Machine-learning estimates, not calculations

Calculations on Ge on Mo's site next to Li on Mo's site in bulk 2H-MoS2 with surrogate HSE06 yield an association energy for Ge_Mo(-1) + Li_Mo(-1) → Ge_Mo–Li_Mo(-2) of 0.48 eV.

With ML-HSE06, we obtain for the Cu_i-H_i pair in HfZrO4 (Pc) (an ordered alloy) a stabilization energy of the pair in Cu_i(+1) + H_i(-1) → Cu_i–H_i(0) of 0.54 eV.

With estimated HSE06, we obtain for Mo on Sn's site next to S on O's site in litharge-type SnO a binding energy for all-neutral constituents of 0.07 eV.

Calculations on the nearest-neighbour pair of a single Sn atom replacing Ga and the Li_i defect in hexagonal GaN with estimated HSE06 yield a binding energy for Sn_Ga(+1) + Li_i(+1) → Sn_Ga–Li_i(+2) of -0.45 eV.

With ML-estimated HSE06, we obtain for an aluminum atom occupying an indium site paired with a boron atom occupying an indium site in zinc-blende InP a complex binding energy with E_F at the valence band's top of -0.11 eV.

Calculations on a Hf atom occupying a Sn site paired with Y in place of one Sn atom in rutile SnO2 with surrogate HSE06 yield a binding energy (positive if they attract) (Fermi level at the conduction band's bottom) of 0.18 eV.

Calculations on the Mg_Zr-Sb_Zr complex in monoclinic ZrO2 with ML-HSE06 yield a charge-conserving binding energy for Mg_Zr(-2) + Sb_Zr(-1) → Mg_Zr–Sb_Zr(-3) of -0.11 eV.

Calculations on a F atom at an interstitial site beside substitutional Se on the Ge sublattice in SiGe, ordered as zinc blende (the real alloy is random) with estimated HSE06 yield a pair binding energy at total charge +1 of 1.05 eV.

With estimated HSE06, we obtain for interstitial copper beside a P_Si substitution in quartz (SiO2) (P3221) a reaction energy gain for P_Si(+1) + Cu_i(+1) → P_Si–Cu_i(+2) of -1.29 eV.

Calculations on Hf on the Sr sublattice with Zn at a site normally held by Ti as its nearest neighbour in tetragonal SrTiO3 (I4/mcm) with ML-HSE06 yield a binding energy (positive if they attract) (Fermi level at mid-gap) of 0.29 eV.

Calculations on interstitial Na next to interstitial O in monoclinic HfO2 with surrogate HSE06 yield a binding energy (attraction positive) for Na_i(+1) + O_i(-2) → Na_i–O_i(-1) of 0.95 eV.

Calculations on a N_O substitution paired with antimony in place of one zinc atom in wurtzite ZnO (P63mc) with ML-predicted HSE06 yield a E_B (neutral) of 2.35 eV.

With ML-predicted HSE06, we obtain for Al on Cu's site next to Zn on Cu's site in Cu2O (Pn-3m) a complex binding energy for total charge +1 of 0.29 eV.

Calculations on the Na_i-O_i complex in 4H-SiC (P63mc) with estimated HSE06 yield a pair binding energy for a Fermi level at the valence band's top of 0.36 eV.

Calculations on the 1NN complex of the N monovacancy with La at a site normally held by Al in wurtzite AlN with ML-predicted HSE06 yield a binding energy (Fermi level at the valence band's top) of 1.7 eV.

Calculations on the complex formed by a vanadium interstitial defect and a substitutional C impurity in diamond cubic Si (Fd-3m, cubic) with ML-estimated HSE06 yield a binding energy (positive if they attract) (C_Si(0) + vanadium_i(+1) → C_Si–vanadium_i(+1)) of 0.08 eV.

Calculations on Al on Ti's site next to P on Ti's site in rutile TiO2 (P42/mnm) with surrogate HSE06 yield a binding energy (positive if they attract) (Al_Ti(+1) + P_Ti(+1) → Al_Ti–P_Ti(+2)) of 0.34 eV.

Calculations on a defect pair of substitutional P on the Si site and an interstitial vanadium atom in zircon-type ZrSiO<sub>4</sub> with estimated hybrid DFT (HSE06) yield a binding energy of the complex for P<sub>Si</sub><sup>+</sup> + vanadium<sub>i</sub><sup>0</sup> → (P<sub>Si</sub>-vanadium<sub>i</sub>)<sup>+</sup> (isolated defects minus complex) of 0.61 eV.

Calculations on one Sc atom in place of a host Ga atom paired with substitutional Fe on the Ga site at nearest-neighbour distance in monoclinic Ga2O3 with ML-estimated HSE06 yield an energy lowering upon pairing, Fe_Ga(-1) + Sc_Ga(0) → Fe_Ga–Sc_Ga(-1) of 0.08 eV.

With ML-predicted HSE06, we obtain for a chlorine atom occupying an oxygen site beside a beryllium atom occupying an aluminum site in alpha-Al2O3 (R-3c) a stabilization energy of the pair in Be_Al(+1) + Cl_O(+1) → Be_Al–Cl_O(+2) of 1.16 eV.

Calculations on one F atom in an interstitial position immediately neighbouring the Li_i defect in Si2N2O (Cmc21) with estimated HSE06 yield a pair binding energy at total charge +1 of 0.6 eV.

Calculations on the nearest-neighbour configuration of Si at a site normally held by C and Mo occupying one C site in diamond (C) with estimated HSE06 yield a defect-pair binding energy for Mo_C(-1) + Si_C(0) → Mo_C–Si_C(-1) of -0.45 eV.

Calculations on substitutional Mg on the Ge site directly beside a single C atom replacing Ge in α-Ge with estimated HSE06 yield a binding energy (positive if they attract) (C_Ge(0) + Mg_Ge(-2) → C_Ge–Mg_Ge(-2)) of 0.76 eV.

With ML-predicted HSE06, we obtain for the 1NN complex of S occupying one O site with Se occupying one O site in alpha-quartz GeO2 (P3121) a binding energy (positive if they attract) (Fermi level at the conduction band's bottom) of 0.2 eV.